Calculated results with some random noise added

At the approximate HSE06 level, the nearest-neighbour pair of substitutional C on the Ga site and substitutional Mn on the Ga site in wurtzite GaN [P63mc] shows a position of the +3/+2 level above the VBM of 0.71 eV.
According to approximate HSE06, Ge on the Zr site paired with substitutional N on the O sublattice in monoclinic ZrO2 has a transition level above valence band (+4/+3) of 0.98 eV.
According to approximate HSE06, substitutional C on the O site as a nearest neighbour of W occupying one Hf site in monoclinic HfO2 (remark: C_O–W_Hf(+5) has rearranged away from the named sites; the host may rearrange around C_O–W_Hf(+4); C_O–W_Hf can rearrange into a lower defect) has a +5/+4 charge-state transition energy above the VBM of 2.08 eV.
According to approximate HSE06, C on Al's site next to Mg on Al's site in α-Al2O3 has a E_B (neutral) of 4.52 eV.
According to approximate HSE06, a single Na interstitial as a nearest neighbour of the Mg-on-Si substitution in α-quartz SiO2 (remark: the host may rearrange around Mg_Si–Na_i(+1)) has a transition level above valence band (+1/0) of 1.78 eV.
According to approximate HSE06, silicon substituting for yttrium beside nitrogen at an oxygen site in bixbyite Y2O3 has a 0/-2 thermodynamic level below the CBM of 0.32 eV.
At the approximate HSE06 level, substitutional Sc on the Si site adjacent to substitutional vanadium on the Si site in 4H-CSi shows a (0/+1) donor level above the valence band of 0.2 eV.
At the approximate HSE06 level, beryllium at a gallium site paired with substitutional sulfur on the oxygen sublattice in β-Ga2O3 shows a ε(+1/-1) referenced to the valence band edge of 2.07 eV.
At the approximate HSE06 level, the La_Zr-Si_Hf complex in HfZrO4 [Pc] (an ordered alloy) shows an energy released by the reaction La_Zr(-1) + Si_Hf(0) → La_Zr–Si_Hf(-1) of 0.89 eV.
According to approximate HSE06, C migration by the vacancy mechanism in BeO [P63mc] (wurtzite, on O's site, paired with a vacancy of O, charge 0) has an energy barrier for diffusion (excluding formation) (within the (0 0 1) plane) of 2.79 eV.
According to approximate HSE06, Al on the Si site paired with an Al_Si substitution in HfSiO4 [I41/amd] (remark: the host may rearrange around Al_Si–Al_Si(+2); the host may rearrange around Al_Si–Al_Si(+1)) has a transition level above valence band (+2/+1) of -0.22 eV.